Estimates, from a fitted model

Each compound, then its ML-estimated Knoop hardness [GPa]
AlBPd (Cmcm, No. 63): 9.8
HoCdAgO3: 4.66
Hg0.75Cd0.25Te: 0.415
O13N2: 0.84
Pb0.9Sn0.1O1.968: 5.5
Pt0.77Rh0.23: 0.81
TiSe5: 1.51
Rh3Ni4Fe2Ta9: 9.5